Values estimated by a neural network for possibly hypothetical materials.

compound; symmetry; system; theory; remark; result
Cs3HgF6; P2_1/c, monoclinic; -; ML-r2SCAN; without LO-TO splitting; highest zone-center phonon 434 cm-1
RuGa15B8P8; C2; (100) surface; ML-r2SCAN; -; surface energy 1.11 J/m2
Zr5W3Re4Ge6; Pmmm, orthorhombic; (001)-oriented surface; ML-r2SCAN; -; surface energy 2.06 J/m2
a-HfO2 with a GaSi3 metal gate; -; -; ML-r2SCAN; a learned potential made the glass; unrelaxed work of separation 1.87 J/m²
SrAgF3; R3c, rhombohedral; -; ML-r2SCAN; -; bulk modulus 50.9 GPa
amorphous In75Ge12Ga9Al4 oxide; -; -; ML-r2SCAN+rVV10; a learned potential made the glass; Young's modulus 106 GPa
amorphous SiAsTe (atomic ratio Si:As:Te = 19:21:60); -; -; ML-r2SCAN+rVV10; a learned potential made the glass; formation energy 0.06 eV/atom
YBi3Ti3O12; Pc, monoclinic; vacancy-mediated Ti self-diffusion, ion charge: 3, path: the easiest; ML-HSE06 on a learned potential's paths; -; migration barrier 2.55 eV
Pmmn CuTe(001) on Fm-3m SrS(100); -; -; ML-r2SCAN+rVV10 with HSE06 band edges; this method failed a lab check; electron barrier 2.72 eV
P2Au4Zn3Al; P-4m2, tetragonal; -; ML-r2SCAN; -; plasma frequency 4.86 eV
ScAs contact to SiGe(100); -; -; ML-r2SCAN with HSE06 band edges; this method failed a lab check; electron barrier 0.45 eV
SmTaSb2; P63/mmc; (20-23) surface; ML-r2SCAN; -; surface energy 1.01 J/m2
amorphous Hf27.5Al3.7Ti2.7O66; -; -; ML-r2SCAN; a learned potential made the glass; static dielectric constant 18.7
FeIn3; P6_3/mmc, hexagonal; (30-31)-oriented surface; ML-r2SCAN; -; surface energy 0.65 J/m2
I4/mcm Fe2B(101) on Pm-3m TiTc(100); -; -; ML-r2SCAN+rVV10; this method failed a lab check; work of separation 5.23 J/m²
NiTa2Te2O10; Iba2, orthorhombic; -; ML-HSE06; -; electronic permittivity 4.53
rock salt-structured KCl(001) with a Na(110) overlayer; -; -; ML-r2SCAN+rVV10 with HSE06 band edges; -; electron barrier 1.28 eV
cubic BP(100) on top of tetragonal AlInAs2(001) [zincblende (100)]; -; -; ML-r2SCAN+rVV10 with HSE06 band edges; -; valence offset (film less substrate) 0.34 eV
yttrium oxyselenide; P-3m1, trigonal; Mg substituting for Y, in the growth that favours it most; ML-r2SCAN with HSE06 band edges; further charges may be stable; formation energy with Fermi level in mid gap 0.55 eV
SrMgTe2; C2, monoclinic; -; ML-r2SCAN+rVV10; -; shear modulus 14.2 GPa
a-HfO2 with a crystalline InTc metal gate; -; -; ML-r2SCAN; a learned potential made the glass; unrelaxed work of separation 0.99 J/m²
amorphous Al50Y43Zr7 oxide; -; -; ML-r2SCAN; a learned potential made the glass; static dielectric constant 14.0
La2Au17; R-3m, rhombohedral; (10-11)-oriented surface; ML-r2SCAN; -; work function 4.61 eV
Br3Sb2F18; P2_1/c, monoclinic; -; ML-HSE06; -; electronic permittivity 2.31
GaAs1−xSbx (x = 0.625)/InP interface, coherently strained to (001)-oriented GaAs; -; -; ML-HSE06 + SOC; this method failed a lab check; electron barrier from the first layer into the second -0.32 eV
Na6MnS4; P63mc; (11-20) surface; ML-RPBE; -; adsorption energy of S by RPBE -0.32 eV
YS contact to ZnO(0001); -; -; ML-r2SCAN with HSE06 band edges; this method failed a lab check; electron barrier -0.19 eV
trigonal SrMg2N2(0001) on top of cubic BN(110); -; -; ML-r2SCAN+rVV10 with HSE06 band edges; -; valence offset (film less substrate) 1.80 eV
β-Al0.5Ga1.5O3/β-Al1.25In0.25Ga0.5O3 on β-Al0.25Ga1.75O3(001); -; -; an ML model of a dielectric-dependent hybrid + SOC; this method failed a lab check; electron barrier from the first layer into the second 0.27 eV
K2ZnTiTe4; I-42m, tetragonal; -; ML-r2SCAN; -; mean lattice thermal conductivity with one isotope of each element at 300 K by the Boltzmann equation in r2SCAN 0.90 W/(m K)
SrAlTe; P3m1, trigonal; (0001)-oriented surface; ML-BEEF-vdW, on RPBE's structures; -; adsorption energy of CO by BEEF-vdW -0.77 eV
Ba3SrHfAg3F24; P2_1/c, monoclinic; -; ML-r2SCAN; -; shear modulus 17.8 GPa